Estimates, from a fitted model

Columns: ML-estimated volume per atom [Å³ per atom]; ML-estimated highest optical mode frequency [cm⁻¹]; ML-estimated thermal conductivity [W/(m K)]; ML-estimated energy of formation [eV/atom]
lithium scandium bromide (Li3ScBr6) | 25, 318, 0.87, -1.88
KY2Mo2S2O5 | 16.1, 705, 3.24, -2.50
Mg2Se4Si | 23, 449, 1.66, -1.12
RbSi4C5MgN11 | 14.9, 1942, 5.7, -0.59
K2SrV2FeO8 | 15.1, 911, 1.89, -2.48
Ba3CdPtO6 | 16.1, 573, 1.25, -2.17
As9Ir2 | 18.8, 298, 9.9, -0.41
CaMoOF | 13.7, 580, 3.56, -2.57
RbSr2Ta3O10 | 14.5, 891, 1.91, -3.16
orthorhombic Rb2Li9DyC3O5 (Fmm2) | 12.7, 1124, 1.71, -1.50
Ca3SiSn2F18 | 16.2, 719, 2.65, -3.43
ZrY3 | 30, 149, 12.0, -0.07
orthorhombic Al3CuO8 (Iba2) | 10.2, 886, 8.8, -2.32
BaNaPSe4 | 29, 437, 0.89, -1.16
OCl | 21, 908, 2.28, -0.15
RbCu2H2C3Br3O | 20, 2715, 0.97, -0.53
La2Sc2SiPd5 | 19.8, 279, 12.6, -0.92
Cs2H2RuO5 | 17.8, 2082, 1.10, -1.36
H10O5PSe3Sr | 12.6, 2955, 0.82, -1.12
GaSeF5 | 14.3, 666, 1.40, -2.18
F2Al6Si4Au | 17.0, 491, 16.1, -0.77
Gd3ScO6 | 14.6, 632, 4.46, -3.85
BaCd2Si2 | 24, 319, 17.0, -0.30
Si3CoP4 (I-42m) | 16.6, 502, 11.7, -0.37
InRu3 | 15.2, 225, 13.5, 0.11
Nb3Cs2Cl9 | 27, 378, 0.97, -1.75
K2P2O3F6 | 15.4, 1107, 1.13, -2.85
Na5H13C4As2O16 | 10.5, 2877, 1.07, -1.27
Br4CH3KO | 21, 2602, 0.63, -0.85
NaSiBiSe4 | 27, 441, 0.61, -0.64
Cs3CoNCl4O3 | 26, 1111, 0.70, -1.50
K2YH5 | 16.8, 1348, 3.75, -0.45